Surrogate-model predictions

diamond cubic Si in Fd-3m, Ag substituting for Si next to an Au atom occupying a Si site
functional: ML-estimated HSE06
remark: shallow levels aren't counted
ε(-1/-2) above the valence band maximum: 1.05 eV

monoclinic HfO2, first-neighbour pair formed by one N atom in an interstitial position and Ba on the Hf sublattice
functional: surrogate HSE06
remark: shallow levels aren't counted
thermodynamic -3/-5 level above the valence band: 4.17 eV